Approximate values from a learned model for possibly hypothetical materials

ML-r2SCAN meta-GGA run on Ba2ZrS4 (barium zirconium sulfide) (space group P4_2/ncm), paired Ba-on-S and S-on-Ba antisites, charge: 0 finished: total energy change on exchanging the positions of two nearby atoms = 5.40 eV